1. LaY7Ge8Pd24 (P-3m1): ML-DFT-r2SCAN cohesive energy 4.9 eV/atom
2. Nb2GeO7 (P63/m): ML-DFT-r2SCAN cohesive energy 6.1 eV/atom
3. TlSc2KP4S14 (Cm): ML-r²SCAN+rVV10 cohesive energy 4.0 eV/atom
4. ScSiAg (Cmcm): ML-DFT-r2SCAN cohesive energy 4.4 eV/atom
5. CoCr3Ge4 (P21/m): ML-DFT-r2SCAN cohesive energy 3.8 eV/atom
6. V2Ti2GaSe8 (Imm2): ML-DFT-r2SCAN cohesive energy 4.3 eV/atom
7. BeKAs (C2/m): ML-r²SCAN+rVV10 cohesive energy 3.2 eV/atom
8. Au4CoLu3 (Immm): ML-DFT-r2SCAN cohesive energy 4.6 eV/atom
9. AgCaAs (Pnma): ML-r²SCAN+rVV10 cohesive energy 3.7 eV/atom
10. Cd2Ga2PS2N (I-4m2): ML-DFT-r2SCAN cohesive energy 3.3 eV/atom
11. Si2WO7 (P2/c): ML-r²SCAN+rVV10 cohesive energy 6.5 eV/atom
12. Pt5AgTe12 (C2/m): ML-r²SCAN+rVV10 cohesive energy 3.9 eV/atom
13. SnRh2CaO6 (C2): ML-r²SCAN+rVV10 cohesive energy 5.2 eV/atom
14. RhPd6Co (P4/mmm): ML-DFT-r2SCAN cohesive energy 4.3 eV/atom
15. GaCaLiS3 (C2221): ML-r²SCAN+rVV10 cohesive energy 4.3 eV/atom
16. PtTmAs (P63/mmc): ML-DFT-r2SCAN cohesive energy 5.6 eV/atom
17. RbGeIO6 (P312): ML-DFT-r2SCAN cohesive energy 3.7 eV/atom
18. Na3BiO4 (Pnma): ML-DFT-r2SCAN cohesive energy 3.6 eV/atom
19. Pt2Rh3Zn2 (R3m): ML-DFT-r2SCAN cohesive energy 4.7 eV/atom
20. SrAuS2O8 (P31m): ML-DFT-r2SCAN cohesive energy 4.4 eV/atom
21. WTiRb2N4 (I-4): ML-DFT-r2SCAN cohesive energy 5.2 eV/atom
22. TcSc3SrBrO8 (Imm2): ML-DFT-r2SCAN cohesive energy 6.1 eV/atom
23. C15H17Br3O3Nb (P1): ML-r²SCAN+rVV10 cohesive energy 4.8 eV/atom
24. Rh2Li3KO6 (C2/m): ML-DFT-r2SCAN cohesive energy 4.3 eV/atom